Hg5Se4S in P1 was studied in ML-r²SCAN, where its ρ(300 K) equals 98 micro-ohm cm.

orthorhombic Zr6As4P in Pnma was studied in ML-PBEsol, where its ρ(300 K) equals 107 micro-ohm cm.

rhombohedral Ba2Mg2Zn15 in R-3m was studied in ML-r²SCAN, where its ρ(300 K) equals 32.6 micro-ohm cm.

MnN4 in Pnnm was studied in ML-PBEsol, where its ρ(300 K) equals 48 micro-ohm cm.